| Crystal | Space group | System | Theory | Remark | Result |
|---|---|---|---|---|---|
| orthorhombic O8SrTeZr2 | No. 65 | Sr-site vacancy, in the growth regime where the defect forms most readily | ML-r2SCAN with HSE06 band edges | further charges may be stable | defect formation energy with EF halfway between the VBM and CBM 2.4 eV |
| tetragonal Al2SiTe | No. 122 | F replacing Te | an ML model of the study of a defect (r2SCAN, against HSE06's band edges) | further charges may be stable | defect formation energy (DFE) with EF at the center of the band gap, under defect-favoring growth conditions 2.4 eV |
| monoclinic GeS3Si | No. 14 | vanadium replacing Ge, in the growth regime where the defect forms most readily | ML-r2SCAN+rVV10 with HSE06 band edges | further charges may be stable | defect formation energy with EF halfway between the VBM and CBM 1.3 eV |
| monoclinic O8SiSrV2 | No. 12 | Si self-interstitial, in the growth regime where the defect forms most readily | ML-r2SCAN with HSE06 band edges | further charges may be stable | defect formation energy with EF halfway between the VBM and CBM 2.6 eV |
| monoclinic O4TaTl | No. 12 | Pb replacing Tl | an ML model of the study of a defect (r2SCAN, against HSE06's band edges) | further charges may be stable | defect formation energy (DFE) with EF at the center of the band gap, under defect-favoring growth conditions -0.4 eV |
| tetragonal BaO3Ti | No. 99 | Sc replacing Ti | an ML model of the study of a defect (r2SCAN, against HSE06's band edges, with one trapped carrier's self-interaction removed) | further charges may be stable | defect formation energy (DFE) with EF at the center of the band gap, under defect-favoring growth conditions -0.3 eV |
| cubic As4La3Li3 | No. 220 | Se replacing As, in the growth regime where the defect forms most readily | ML-r2SCAN with HSE06 band edges | further charges may be stable | defect formation energy with EF halfway between the VBM and CBM 0.0 eV |
| monoclinic BaMg3N4Ti | No. 8 | La replacing Ba, in the growth regime where the defect forms most readily | ML-r2SCAN with HSE06 band edges | further charges may be stable | defect formation energy with EF halfway between the VBM and CBM -0.2 eV |
| GeSiS4 | I-4 | As on Si's site, in the growth that favours it most | ML-r2SCAN with HSE06 band edges | further charges may be stable | defect formation energy with EF halfway between the VBM and CBM 1.0 eV |
| tetragonal ordered Cd0.5Zn0.5Se | No. 115 | Al replacing Zn, in the growth regime where the defect forms most readily | ML-r2SCAN+rVV10 with HSE06 band edges | further charges may be stable | defect formation energy with EF halfway between the VBM and CBM -0.5 eV |
| tetragonal LaO4V | No. 141 | Os replacing vanadium | an ML model of the study of a defect (r2SCAN, against HSE06's band edges, with one trapped carrier's self-interaction removed) | further charges may be stable | defect formation energy (DFE) with EF at the center of the band gap, under defect-favoring growth conditions 0.6 eV |
| LiBeN | P21/c | Fe on Li's site, in the growth that favours it most | ML-r2SCAN with HSE06 band edges | further charges may be stable | defect formation energy with EF halfway between the VBM and CBM 1.5 eV |
| tetragonal GaO6Sr2Ta | No. 87 | Mg replacing Ga, in the growth regime where the defect forms most readily | ML-r2SCAN with HSE06 band edges | further charges may be stable | defect formation energy with EF halfway between the VBM and CBM -0.9 eV |
| monoclinic Ga2O7Si2 | No. 14 | Cl replacing O, in the growth regime where the defect forms most readily | ML-r2SCAN with HSE06 band edges | further charges may be stable | defect formation energy with EF halfway between the VBM and CBM 1.2 eV |
| barylite-1O (BaBe2O7Si2) | - | La replacing Ba, in the growth regime where the defect forms most readily | ML-r2SCAN with HSE06 band edges | further charges may be stable | defect formation energy with EF halfway between the VBM and CBM -0.1 eV |
| orthorhombic Hf2MgO5 | No. 63 | S replacing O, in the growth regime where the defect forms most readily | ML-r2SCAN with HSE06 band edges | further charges may be stable | defect formation energy with EF halfway between the VBM and CBM 1.2 eV |
| triclinic C10H12O3 | No. 2 | H-site vacancy, in the growth regime where the defect forms most readily | ML-r2SCAN with HSE06 band edges | further charges may be stable | defect formation energy with EF halfway between the VBM and CBM 1.6 eV |
| hexagonal As4BrKO6 | No. 191 | Br-on-As antisite, in the growth regime where the defect forms most readily | ML-r2SCAN+rVV10 with HSE06 band edges | further charges may be stable | defect formation energy with EF halfway between the VBM and CBM 2.7 eV |
| rhombohedral ordered BeTe0.5Se0.5 | No. 160 | H at an interstitial site | an ML model of the study of a defect (r2SCAN, against HSE06's band edges) | further charges may be stable | defect formation energy (DFE) with EF at the center of the band gap, under defect-favoring growth conditions 1.7 eV |
| Bi2Si2O7 | C2/m | Pb on Bi's site, in the growth that favours it most | ML-r2SCAN with HSE06 band edges | further charges may be stable | defect formation energy with EF halfway between the VBM and CBM -0.1 eV |
| triclinic O12Si3Y4 | No. 1 | Si self-interstitial, in the growth regime where the defect forms most readily | ML-r2SCAN with HSE06 band edges | further charges may be stable | defect formation energy with EF halfway between the VBM and CBM 2.3 eV |
| orthorhombic BeMg2O3 | No. 44 | O self-interstitial, in the growth regime where the defect forms most readily | ML-r2SCAN with HSE06 band edges | further charges may be stable | defect formation energy with EF halfway between the VBM and CBM 1.7 eV |
| Ag2Au3Sc5O10 | C2/m | N on O's site | an ML model of the study of a defect (r2SCAN, against HSE06's band edges, with one trapped carrier's self-interaction removed) | further charges may be stable | defect formation energy (DFE) with EF at the center of the band gap, under defect-favoring growth conditions 4.2 eV |
| trigonal ordered Mg0.125Zn0.875O | No. 156 | Cl replacing O, in the growth regime where the defect forms most readily | ML-r2SCAN with HSE06 band edges | further charges may be stable | defect formation energy with EF halfway between the VBM and CBM -0.3 eV |
| monoclinic Al7BN8 | No. 8 | N-on-B antisite, in the growth regime where the defect forms most readily | ML-r2SCAN with HSE06 band edges | further charges may be stable | defect formation energy with EF halfway between the VBM and CBM 6.3 eV |
| monoclinic SSc2Se2 | No. 12 | H at an interstitial site | an ML model of the study of a defect (r2SCAN, against HSE06's band edges) | further charges may be stable | defect formation energy (DFE) with EF at the center of the band gap, under defect-favoring growth conditions 1.2 eV |
| NaAlW2O8 | C2/c | Al vacancy, in the growth that favours it most | ML-r2SCAN with HSE06 band edges | further charges may be stable | defect formation energy with EF halfway between the VBM and CBM 3.9 eV |
| tetragonal ordered CuIn0.5Al0.5Te2 | No. 82 | Co replacing Cu | an ML model of the study of a defect (r2SCAN+rVV10, against HSE06's band edges) | further charges may be stable | defect formation energy (DFE) with EF at the center of the band gap, under defect-favoring growth conditions 0.6 eV |
| triclinic BaSe6SnY2 | No. 2 | Y self-interstitial, in the growth regime where the defect forms most readily | ML-r2SCAN+rVV10 with HSE06 band edges | further charges may be stable | defect formation energy with EF halfway between the VBM and CBM 1.3 eV |
| Be4PoTe3 | I-42m | interstitial H | an ML model of the study of a defect (r2SCAN, against HSE06's band edges) | further charges may be stable | defect formation energy (DFE) with EF at the center of the band gap, under defect-favoring growth conditions 1.6 eV |
| monoclinic Ag24AsP7Se32 | No. 8 | Ce replacing Ag, in the growth regime where the defect forms most readily | ML-r2SCAN with HSE06 band edges | further charges may be stable | defect formation energy with EF halfway between the VBM and CBM 1.9 eV |
| Zr3SiC2N8 | Pba2 | C vacancy, in the growth that favours it most | ML-r2SCAN+rVV10 with HSE06 band edges | further charges may be stable | defect formation energy with EF halfway between the VBM and CBM 2.7 eV |